Machine-learning estimates, not calculations

According to estimated HSE06 hybrid DFT, an As_B-As_N pair in h-BN (remark: shallow levels aren't counted) has a (2+/+) thermodynamic transition level below the conduction band edge of 3.63 eV. At the ML-predicted HSE06 hybrid DFT level, a C_Si-Zr_Si pair in β-Si3N4 [P63/m, #176] (remark: shallow levels aren't counted) shows a (-/2-) thermodynamic transition level below the conduction band edge of 1.92 eV. According to ML-HSE06 hybrid DFT, As on Ge's site next to interstitial Mn in diamond-cubic Ge [Fd-3m] (remark: shallow levels aren't counted) has a (+/0) thermodynamic transition level below the conduction band edge of 0.16 eV. According to surrogate HSE06 hybrid DFT, As on In's site next to C on O's site in bixbyite In2O3 [Ia-3] (remark: shallow levels aren't counted) has a (8+/6+) thermodynamic transition level below the conduction band edge of 2.25 eV.